Calculated results with some random noise added

| crystal | symmetry | case | functional | result |
|---|---|---|---|---|
| BAs | F-43m | diffusing Cu interstitials [+1], zinc-blende | approximate r2SCAN | diffusion barrier (in all three dimensions) 1.04 eV |
| GaSb | F-43m | Ca(i) with charge +2, zinc-blende | approximate r2SCAN | energy barrier for diffusion (excluding formation) (in all three dimensions) 1.65 eV |